Surrogate-model predictions

{"formula": "baddeleyite (ZrO2)", "case": "Mg on the Zr site paired with Mn on the Zr site", "xc": "ML-estimated HSE06", "remark": "shallow levels aren't counted", "thermodynamic +1/0 level above the valence band [eV]": 0.98}
{"formula": "θ-Al2O3", "case": "P substituting for Al with a single Al vacancy as its nearest neighbour", "xc": "ML-HSE06", "remark": "shallow levels aren't counted", "transition level above valence band (-1/-3) [eV]": 5.68}
{"formula": "ferroelectric orthorhombic HfO2", "case": "B_Hf-Zr_Hf pair", "xc": "ML-estimated HSE06", "charge-conserving binding energy for B_Hf(-2) + Zr_Hf(0) → B_Hf–Zr_Hf(-2) [eV]": 0.12}
{"formula": "4H-SiC", "sg": "P63mc", "case": "In on C's site next to interstitial Cu", "xc": "ML-estimated HSE06", "remark": "shallow levels aren't counted", "transition level above valence band (+1/0) [eV]": 1.14}
{"formula": "bixbyite In2O3", "sg": "Ia-3", "case": "complex of Cl replacing an O atom and S on the O site", "xc": "surrogate HSE06", "binding energy with pair and constituents neutral [eV]": 0.1}